LaBi(100) [Fm-3m] on a MoSe2(0001) [P63/mmc] substrate was studied in ML-r2SCAN+rVV10 (remark: this method failed a lab check), where its work per unit area to separate the interface into two free surfaces equals 0.42 J/m². BaZn11 (I41/amd) was studied in ML-r2SCAN meta-GGA, where its shear modulus μ equals 53 GPa. Within ML-r2SCAN meta-GGA, Ca5Ge3 in contact with Cd2SeTe(001) is found to have an interface energy of -1.60 J/m². PtSi15C16 (P-42m) was studied in ML-HSE06 hybrid DFT, where its estimated band gap Eg equals 0.39 eV. the GaSnW (113) surface (P4/nmm) was studied in ML-r2SCAN+rVV10, where its workfunction equals 4.49 eV. Within ML-r2SCAN with HSE06's shift, boron hafnium aluminum oxynitride glass (Hf/(B+Hf+Al) = 0.36, Al/(B+Hf+Al) = 0.19, N/(N+O) = 0.17) (remark: a learned potential made the glass; this method failed a lab check) is found to have an estimated Tauc band gap of 4.74 eV. Within ML-r2SCAN+rVV10, Zr0.59Ni0.24C0.17 glass (2.495 g/cc) (remark: a learned potential made the glass) is found to have a per-atom formation energy of -0.20 eV/atom. Within ML-r2SCAN meta-GGA, ErZn12 in contact with Si(110) is found to have an interface energy of 0.92 J/m². a Nb2O5(111) [C2/c]/PbSe(100) [Fm-3m] stack was studied in ML-r2SCAN+rVV10 with HSE06 band edges, where its valence band offset ΔEv (positive if lower in the substrate) equals -3.52 eV. Within ML-r2SCAN meta-GGA, Mo2O6Zr (Fmm2) is found to have a shear modulus μ of 109 GPa. a GaF3(10-14) [R-3c]/GaAs(100) [F-43m] stack, coincidence cell 2 was studied in ML-r2SCAN+rVV10 with HSE06 band edges, where its valence band offset ΔEv (positive if lower in the substrate) equals -6.12 eV. Within ML-r2SCAN meta-GGA, the Nb3Sb–amorphous HfO2 interface, interfacial oxygen 2 nm⁻² (remark: a learned potential made the glass) is found to have a W_sep (unrelaxed) of 2.40 J/m². AuInMoS4 (P21) was studied in ML-HSE06 hybrid DFT, where its estimated band gap Eg equals 1.56 eV. Within ML-r2SCAN+rVV10, ScPdSb(110) [F-43m] on a Ta2O5(100) [C2/c] substrate (remark: this method failed a lab check) is found to have a work per unit area to separate the interface into two free surfaces of 1.08 J/m². Zr0.49Mg0.34Ti0.17 glass was studied in ML-r2SCAN meta-GGA (remark: a learned potential made the glass; the modulus is about 15% above a fully relaxed glass's), where its E equals 63 GPa. SrO2(001) [I4/mmm] on a SiO2(01-11) [P3221] substrate, coincidence cell 2 was studied in ML-r2SCAN+rVV10 (remark: this method failed a lab check), where its work per unit area to separate the interface into two free surfaces equals 1.25 J/m².